Surrogate-model predictions

cubic LiZn(100) covered by cubic CoSi(100) by ML-r²SCAN+rVV10 → work of separation 2.64 J/m²
tetragonal SnO2(100) covered by cubic V3Ge(100) by ML-r²SCAN+rVV10 (remark: this method failed a lab check: work of separation) → work of separation 3.14 J/m²